Machine-learning estimates, not calculations

RuO2(110) with a NdGa2(0001) overlayer by estimated r²SCAN+rVV10 -> work of separation 4.4 J/m²
ScTaO4(110) with an AgInTe2(110) overlayer by estimated r²SCAN+rVV10 -> work of separation 0.5 J/m²